Surrogate-model predictions

{"formula": "Pnma PtGe(011) on I4/mmm ZrH2(101)", "xc": "surrogate r2SCAN+rVV10", "interface separation energy [J/m2]": 2.2}
{"formula": "tantalum disulfide (0001) (P63/mmc) on strontium oxide (100) (Fm-3m)", "xc": "surrogate r2SCAN+rVV10", "remark": "this method failed a lab check: work of separation", "interface separation energy [J/m2]": 0.66}
{"formula": "tantalum hemicarbide (0001) (P-3m1) on vanadium(111) (Im-3m)", "xc": "surrogate r2SCAN+rVV10", "interface separation energy [J/m2]": 4.76}
{"formula": "vanadium nitride (100) (Fm-3m) on CuNbO3(110) (C2/m)", "xc": "surrogate r2SCAN+rVV10", "remark": "this method failed a lab check: work of separation", "interface separation energy [J/m2]": 1.07}